ML estimates for possibly hypothetical materials (not calculations)

Task: estimate the ML-r²SCAN result for vlodavetsite (Ca2Al(SO4)2ClF2·4H2O) (T = 300 K).
Answer: lattice contribution to the thermal diffusivity 0.74 mm²/s

Task: estimate the ML-r2SCAN+rVV10 result for rhombohedral YFrTe2 (space group R-3m, #166) (T = 300 K).
Answer: lattice contribution to the thermal diffusivity 2.03 mm²/s